Cu1 Eu1 F1 Te1 (P4/nmm)
functional: ML-HSE06
electronic permittivity: 5.90

Co1 Mg7 Ta16 V8 (R-3m)
functional: ML-r2SCAN
resistivity at 300 K: 127 μΩ cm

amorphous Al<sub>2</sub>O<sub>3</sub> covered by crystalline Mo<sub>3</sub>TiN<sub>4</sub>, interfacial oxygen 4.5 nm⁻²
functional: ML-r2SCAN
remark: a learned potential made the glass
unrelaxed work of separation: 3.23 J/m²

Au1 F1 Sr2 (P2<sub>1</sub>/m)
functional: ML-r2SCAN
formation energy: -1.96 eV/atom

Rh(100) contact to 1L-SnSe
functional: ML-r²SCAN+rVV10 with HSE06 band edges
remark: this method failed a lab check
electron barrier: 0.42 eV

β-(Al<sub>0.625</sub>Ga<sub>0.375</sub>)<sub>2</sub>O<sub>3</sub>/β-(Al<sub>0.75</sub>In<sub>0.25</sub>)<sub>2</sub>O<sub>3</sub> heterostructure on a (001) β-Al<sub>1.5</sub>Ga<sub>0.5</sub>O<sub>3</sub> substrate
functional: an ML model of a dielectric-dependent hybrid+SOC
remark: this method failed a lab check
electron barrier from the first layer into the second: -0.49 eV

Au3 Pt1 (Pm-3m), neutral V<sub>Pt</sub>, Pt-rich conditions
functional: ML-r2SCAN
formation energy: 0.51 eV

O7 Si2 W1(100) surface (Pa-3)
functional: ML-r²SCAN+rVV10
surface energy: 1.11 J/m2

As1 Ir2 Sb1 Zr2 (Pm)
functional: ML-r2SCAN
hole mass: 0.56 m_e

amorphous Si66Ge18B16 oxide
functional: ML-r²SCAN with HSE06's shift
remark: a learned potential made the glass; this method failed a lab check
predicted Tauc gap: 6.38 eV

CrSb7PbW9O42 (P63)
functional: ML-r²SCAN+U
hole mass: 10.5 m_e

Ag1 In2 Li1 Se4 (I-4), temperature: 300
functional: ML-r2SCAN
mean lattice thermal conductivity with one isotope of each element at 300 K by the Boltzmann equation in r2SCAN: 1.96 W/(m K)

Pnnm FeP2(010) on I-42d CuInS2(101)
functional: ML-r²SCAN+rVV10 with HSE06 band edges
valence offset (film less substrate): -0.43 eV

rhombohedral KPrS<sub>2</sub>(10-11) on a trigonal SnS<sub>2</sub>(0001) substrate
functional: ML-r²SCAN+rVV10
remark: this method failed a lab check
work of separation: 0.21 J/m²

interface between amorphous Dy<sub>0.7</sub>La<sub>0.3</sub>O<sub>1.5</sub> and Ge<sub>7</sub>Sn
functional: ML-r²SCAN with hybrid band edges
remark: a learned potential made the glass; this method failed a lab check; 4f levels left out
electron barrier: 2.97 eV

KInP2O7 (P21/c), (001) surface, from the bulk band edges
functional: ML-HSE06
ionization potential: 8.59 eV

amorphous Al<sub>2</sub>O<sub>3</sub> covered by crystalline ZnSrN<sub>2</sub>, interfacial oxygen 4.5 nm⁻²
functional: ML-r2SCAN
remark: a learned potential made the glass; this method failed a lab check
effective work function: 4.19 eV

thallium in aluminum at 400 K
functional: ML-r2SCAN
free energy of segregation to grain boundaries: -0.77 eV

cubic Co<sub>2</sub>MnSi(110) on a cubic TiPtGe(110) substrate
functional: ML-r²SCAN+rVV10
remark: this method failed a lab check
work of separation: 3.90 J/m²

Pd7SnSi2 (I4/mmm), (112) surface
functional: an ML model of the study of adsorption in HSE06+D4 (starting from r²SCAN's structures)
adsorption energy of H by HSE06+D4: -0.62 eV

amorphous Ta64Ge19Ga17 oxide
functional: ML-r²SCAN+rVV10
remark: a learned potential made the glass
Young's modulus: 84 GPa

Zn0.375Cd0.625Se/In0.5625Al0.4375As on InP(110)
functional: ML-HSE06+SOC
remark: this method failed a lab check
electron barrier from the first layer into the second: 0.34 eV

Ag3 Li2 Rb5 Se10 (P4/mbm), at a temperature of 300 K
functional: ML-r²SCAN+rVV10
isotopically pure lattice thermal conductivity: 0.50 W/(m K)

B1 Co2 O5 Sc1 (Pbam)
functional: ML-HSE06
predicted band gap: 3.94 eV